Within ML-r²SCAN+U+rVV10, AgMn2F12 in P-1 is found to have a Young's modulus E of 39.7 GPa.